At the ML-r2SCAN with HSE06 band edges level, a Mo3Os contact on AlN (0001) (remark: this method failed a lab check) shows an electron injection barrier of 2.82 eV.
According to ML-r2SCAN with HSE06 band edges, a Ti2Pd3 contact on AlGaSb2 (001) (remark: this method failed a lab check) has an electron injection barrier of 0.50 eV.
At the ML-r2SCAN with HSE06 band edges level, a NiZn contact on 3C-SiC (110) (remark: this method failed a lab check) shows an electron injection barrier of 0.66 eV.
According to ML-r2SCAN with HSE06 band edges, a V5Si3 contact on BeTe (001) (remark: this method failed a lab check) has an electron injection barrier of 1.98 eV.
At the ML-r2SCAN with HSE06 band edges level, a Pt7Cu contact on Si (111) (remark: this method failed a lab check) shows an electron injection barrier of 0.66 eV.
According to ML-r2SCAN with HSE06 band edges, a Pd3B contact on AlN (0001) (remark: this method failed a lab check) has an electron injection barrier of 2.84 eV.
According to ML-r2SCAN with HSE06 band edges, an IrSi contact on ZnO (0001) (remark: this method failed a lab check) has an electron injection barrier of -0.50 eV.
At the ML-r2SCAN with HSE06 band edges level, a Hf2Cu contact on Si (110), with Hf segregated at the interface (remark: this method failed a lab check) shows an electron injection barrier of 0.32 eV.
At the ML-r2SCAN with HSE06 band edges level, AuCu on Si(110) (remark: this method failed a lab check) shows an electron injection barrier of 0.66 eV.
According to ML-r2SCAN with HSE06 band edges, a Ti3Pt5 contact on AlGaN2 (000-1) (remark: this method failed a lab check) has an electron injection barrier of 2.01 eV.
At the ML-r2SCAN with HSE06 band edges level, TiZn2 on AlN(000-1) (remark: this method failed a lab check) shows an electron injection barrier of 2.56 eV.
According to ML-r2SCAN with HSE06 band edges, an YRh contact on InAlAs2 (001) (remark: this method failed a lab check) has an electron injection barrier of 0.23 eV.
According to ML-r2SCAN with HSE06 band edges, a ScSn2 contact on AlGaN2 (000-1) (remark: this method failed a lab check) has an electron injection barrier of 1.53 eV.
At the ML-r2SCAN with HSE06 band edges level, a Nb3Au2 contact on AlN (000-1) (remark: this method failed a lab check) shows an electron injection barrier of 2.29 eV.
According to ML-r2SCAN with HSE06 band edges, a ZrZn contact on diamond (111) (remark: this method failed a lab check) has an electron injection barrier of 4.10 eV.
At the ML-r2SCAN with HSE06 band edges level, a HfSi2 contact on CdSe (000-1) (remark: this method failed a lab check) shows an electron injection barrier of 0.11 eV.
According to ML-r2SCAN with HSE06 band edges, a RhTe2 contact on diamond (100) (remark: this method failed a lab check) has an electron injection barrier of 4.16 eV.
According to ML-r2SCAN with HSE06 band edges, a Hf3Si2 contact on 4H-SiC (0001) (remark: this method failed a lab check) has an electron injection barrier of 0.94 eV.
According to ML-r2SCAN with HSE06 band edges, a Zr3Au contact on AlGaN2 (10-10) (remark: this method failed a lab check) has an electron injection barrier of 1.55 eV.
At the ML-r2SCAN with HSE06 band edges level, a EuSi2 contact on Si (100), with P segregated at the interface (remark: this method failed a lab check) shows an electron injection barrier of 0.44 eV.
At the ML-r2SCAN with HSE06 band edges level, a Mo2S3 contact on AlP (001) (remark: this method failed a lab check) shows an electron injection barrier of 0.78 eV.
At the ML-r2SCAN with HSE06 band edges level, a NbRh contact on Ga2AsSb (001) (remark: this method failed a lab check) shows an electron injection barrier of 0.12 eV.
At the ML-r2SCAN with HSE06 band edges level, a ZrOs2 contact on ZnO (0001) (remark: this method failed a lab check) shows an electron injection barrier of -0.70 eV.
According to ML-r2SCAN with HSE06 band edges, a LaZn contact on CdTe (001) (remark: this method failed a lab check) has an electron injection barrier of -0.11 eV.
According to ML-r2SCAN with HSE06 band edges, a Pt3Zn contact on Si (110), with In segregated at the interface (remark: this method failed a lab check) has an electron injection barrier of 0.70 eV.
According to ML-r2SCAN with HSE06 band edges, a Sn contact on diamond (110) (remark: this method failed a lab check) has an electron injection barrier of 4.20 eV.
According to ML-r2SCAN with HSE06 band edges, Pd3Pb on AlN(0001) (remark: this method failed a lab check) has an electron injection barrier of 2.62 eV.
According to ML-r2SCAN with HSE06 band edges, a LuB2 contact on InGaAs2 (110) (remark: this method failed a lab check) has an electron injection barrier of -0.11 eV.
At the ML-r2SCAN with HSE06 band edges level, a Ta2AlC contact on Ga2AsSb (110) (remark: this method failed a lab check) shows an electron injection barrier of -0.11 eV.
At the ML-r2SCAN with HSE06 band edges level, a ScNiSi contact on SiGe (110) (remark: this method failed a lab check) shows an electron injection barrier of 0.53 eV.
According to ML-r2SCAN with HSE06 band edges, a RhIn contact on GaAs (100) (remark: this method failed a lab check) has an electron injection barrier of 0.70 eV.
According to ML-r2SCAN with HSE06 band edges, ScNi2Ga on CdZnTe2(001) (remark: this method failed a lab check) has an electron injection barrier of 0.37 eV.